# Approximate values from a learned model for known or invented materials (not first-principles results)

ML-r²SCAN and r²SCAN+rVV10 run on orthorhombic Ba3CaS4 (Cmmm) finished: electronic polarisability = 31.0 Å³ per formula unit
ML-r²SCAN run on orthorhombic Sr2HfZnSn3S11 (Cmc2_1) finished: electronic polarisability = 63.8 Å³ per formula unit
ML-HSE run on hexagonal BaHg2HBrO2 (P6_3/mmc) finished: electronic polarisability = 17.2 Å³ per formula unit
ML-r²SCAN run on rhombohedral BiY3(BO3)4 (R32) finished: electronic polarisability = 26.7 Å³ per formula unit
ML-r²SCAN run on tetragonal KIrCl2F4 (P4_2/mcm) finished: electronic polarisability = 14.4 Å³ per formula unit
ML-HSE run on monoclinic CuP2O6 (copper metaphosphate) (C2/c) finished: electronic polarisability = 9.3 Å³ per formula unit
ML-HSE run on CaCdO2 (Pnma) finished: electronic polarisability = 6.59 Å³ per formula unit
ML-r²SCAN and r²SCAN+rVV10 run on hexagonal RaSrAs2 (P-62m) finished: electronic polarisability = 22.8 Å³ per formula unit
ML-r²SCAN run on SrCdPtO3 (C2/m) finished: electronic polarisability = 12.5 Å³ per formula unit
ML-r²SCAN and HSE06 run on monoclinic Ba4CaAl6Tc2O20 (Pc) finished: electronic polarisability = 44.1 Å³ per formula unit
ML-HSE run on monoclinic Ba2Al5Si2Ag5Po4Se12 (C2) finished: electronic polarisability = 85 Å³ per formula unit
ML-HSE run on monoclinic BaSr3Zn2Sb4 (C2) finished: electronic polarisability = 53.9 Å³ per formula unit
ML-HSE run on orthorhombic KAuF4 (potassium tetrafluoroaurate) (Immm) finished: electronic polarisability = 7.4 Å³ per formula unit
ML-HSE run on monoclinic Sc2Mo3O12 (scandium molybdate) (C2/c) finished: electronic polarisability = 27.2 Å³ per formula unit
ML-HSE run on monoclinic AgPdTeO6 (C2/c) finished: electronic polarisability = 17.8 Å³ per formula unit
ML-HSE run on cubic CaZn7Se8 (F-43m) finished: electronic polarisability = 56.3 Å³ per formula unit
ML-HSE run on Ru5Se3S5O2 (Pmmn) finished: electronic polarisability = 41.3 Å³ per formula unit
ML-HSE run on RbAgNpS3 (Cmcm) finished: electronic polarisability = 22.3 Å³ per formula unit
ML-HSE run on hexagonal SrGa12O19 (strontium hexagallate) (P6_3/mmc) finished: electronic polarisability = 36.9 Å³ per formula unit
ML-r²SCAN run on Ac3AuO6 (P2/m) finished: electronic polarisability = 22.6 Å³ per formula unit
ML-r²SCAN run on orthorhombic Sr2BiVO6 (Cmc2_1) finished: electronic polarisability = 17.9 Å³ per formula unit
ML-r²SCAN run on tetragonal ThNaPO (P4/nmm) finished: electronic polarisability = 12.5 Å³ per formula unit
ML-r²SCAN+U and HSE06 run on triclinic CaCr(BF4)F2 (P1) finished: electronic polarisability = 8.3 Å³ per formula unit
ML-HSE run on triclinic CaMgBi2Br5Cl5 (P-1) finished: electronic polarisability = 46.9 Å³ per formula unit